Compound; Symmetry; Case; Theory; Remark; Result
HfAcTePS; #62; germanium-for-phosphorus substitution (Ge_P), in the growth that favours it most; ML-r²SCAN+rVV10 with HSE06 band edges; further charges may be stable; formation energy ΔEf with the Fermi level at the center of the bandgap 0.76 eV
Ga4Cd3O10; #166; -; ML-r2SCAN; -; shear modulus 44.4 GPa
amorphous Hf70Sr19Al11 oxide; -; -; ML-r2SCAN; a learned potential made the glass; zero-frequency dielectric constant 16.3
SrxPb1−xSnO3 (x = 0.5)/BaZrxTi1−xO3 (x = 0.5) heterojunction on a (001) SrTiO3 substrate; -; -; an ML model of a dielectric-dependent hybrid+SOC; this method failed a lab check; valence band offset ΔEv (positive if lower in BaZr0.5Ti0.5O3) 0.73 eV
GaAg2Y3; #164; -; ML-r2SCAN; -; bare plasma frequency ωpl 3.30 eV
AuMg2Sr; #63; Mg–Au antisite pair, charge: 0; ML-r2SCAN; -; formation energy of a close antisite pair 1.25 eV
amorphous Ni63N37; -; -; ML-r2SCAN; "a learned potential made the glass; the modulus is about 15% above a fully relaxed glass's"; Young's modulus (Y) 107 GPa
Ra7Ni22Cl2O36; C2/m; at 300 K; ML-r²SCAN+U; -; kL (no isotope scattering) 3.6 W/(m K)